Surrogate-model predictions

When the complex formed by a substitutional B impurity at the Si site and a substitutional Se impurity at the Ge site in zinc blende Si0.5Ge0.5 in F-43m, no. 216 (an ordered alloy) is calculated with ML-predicted HSE06 (remark: shallow levels aren't counted), the transition level above valence band (+1/0) is 0.99 eV.
When the complex formed by a substitutional Sn impurity at the Ga site and a substitutional Ta impurity at the Ga site in beta-gallium(III) oxide in C2/m, no. 12 is calculated with estimated HSE06 (remark: shallow levels aren't counted), the transition level above valence band (+3/+2) is 2.99 eV.
When the complex formed by a substitutional Ag impurity at the Zn site and a Cu interstitial in wurtzite zinc(II) oxide is calculated with surrogate HSE06, the binding energy (positive if they attract) (Ag_Zn(-1) + Cu_i(+1) → Ag_Zn–Cu_i(0)) is 0.96 eV.
We ran ML-estimated HSE06 on Ta on Ga's site next to a vacancy of Ga in CuAu-I ordered InGaAs2 in P-4m2 (an ordered alloy) (remark: shallow levels aren't counted) and found that its transition level above valence band (0/-1) is 0.28 eV.
We ran estimated HSE06 on the complex formed by a substitutional P impurity at the Al site and a substitutional W impurity at the Al site in zinc blende aluminum arsenide in F-43m, no. 216 (remark: shallow levels aren't counted) and found that its transition level below conduction band (+2/+1) is 1.23 eV.
When Zn on Mg's site next to Zr on Mg's site in MgO in Fm-3m is calculated with surrogate HSE06 (remark: shallow levels aren't counted), the transition level above valence band (+3/+2) is 0.1 eV.
We ran surrogate HSE06 on the complex formed by a vacant N site and interstitial Ga in hexagonal gallium(III) nitride and found that its binding energy (positive if they attract) (v_N(+1) + Ga_i(+3) → v_N–Ga_i(+4)) is 0.17 eV.
When the complex formed by a substitutional B impurity at the Si site and a substitutional Hf impurity at the Si site in α-quartz silicon dioxide is calculated with ML-HSE06, the binding energy (positive if they attract) (B_Si(0) + Hf_Si(0) → B_Si–Hf_Si(0)) is 0.52 eV.
We ran ML-predicted HSE06 on Se on O's site next to Sr on Hf's site in HfZrO4 in Pc (an ordered alloy) and found that its binding energy (positive if they attract) (Se_O(+2) + Sr_Hf(0) → Se_O–Sr_Hf(+2)) is 2.36 eV.
When Pd hopping between interstitial positions in rhombohedral lithium tantalate (q=+1) is calculated with ML-estimated r2SCAN, the migration barrier is 1.29 eV.
We ran ML-predicted HSE06 on the complex formed by a substitutional Re impurity at the Mo site and a substitutional Re impurity at the Mo site in molybdenite (molybdenum disulphide) in P63/mmc, no. 194 (remark: shallow levels aren't counted) and found that its transition level above valence band (+1/0) is 0.77 eV.
We ran ML-predicted r2SCAN on Hf hopping between interstitial positions in zinc blende ZnSe (q=+4) and found that its migration barrier is 1.66 eV.
When a Sc-vacancy complex in diamond (carbon) is calculated with ML-estimated HSE06, the binding energy (positive if they attract) (between neutral defects) is 8.62 eV.
We ran surrogate r2SCAN on the Zn–vacancy pair moving on the Si sublattice in 4H-silicon carbide (q=-1) and found that its migration barrier is 3.91 eV.
We ran ML-HSE06 on the complex formed by a substitutional Au impurity and a substitutional Sb impurity in diamond-cubic germanium (remark: shallow levels aren't counted) and found that its transition level above valence band (0/-1) is 0.4 eV.
When P on Sc's site next to interstitial Fe in cubic Sc2O3 in Ia-3 is calculated with ML-estimated HSE06 (remark: shallow levels aren't counted), the transition level above valence band (+2/+1) is 3.5 eV.
We ran ML-estimated HSE06 on the complex formed by a substitutional F impurity at the O site and a Cu interstitial in rhombohedral perovskite LAO and found that its binding energy (positive if they attract) (F_O(+1) + Cu_i(+2) → F_O–Cu_i(+3)) is -0.26 eV.
We ran surrogate HSE06 on the complex formed by a substitutional Ag impurity and a F interstitial in diamond cubic silicon and found that its binding energy (positive if they attract) (Ag_Si(0) + F_i(+1) → Ag_Si–F_i(+1)) is 0.76 eV.
When the complex formed by a substitutional F impurity at the O site and a substitutional Zr impurity at the Si site in orthorhombic disilicon dinitride oxide (Si2N2O) in Cmc21, no. 36 is calculated with surrogate HSE06 (remark: shallow levels aren't counted), the transition level above valence band (-1/-3) is 6.2 eV.
We ran ML-predicted HSE06 on the complex formed by a substitutional Mg impurity at the W site and a substitutional Re impurity at the W site in 2H-tungsten diselenide in P63/mmc, no. 194 (remark: shallow levels aren't counted) and found that its transition level above valence band (+1/0) is 0.01 eV.
When the complex formed by a substitutional Na impurity at the Hf site and a Cu interstitial in monoclinic hafnia in P21/c, no. 14 is calculated with ML-HSE06 (remark: shallow levels aren't counted), the transition level above valence band (-1/-2) is 3.31 eV.
When Bi hopping between interstitial positions in hexagonal boron nitride (q=+1) is calculated with estimated HSE06, the migration barrier is 0.21 eV.
When the complex formed by a substitutional Na impurity at the Al site and a substitutional W impurity at the Al site in α-aluminum oxide in R-3c, no. 167 is calculated with surrogate HSE06 (remark: shallow levels aren't counted), the transition level above valence band (0/-1) is 4.3 eV.
When the complex formed by a substitutional Be impurity at the Zr site and interstitial O in m-zirconium dioxide is calculated with ML-HSE06, the binding energy (positive if they attract) (Fermi level at the conduction band's bottom) is -0.22 eV.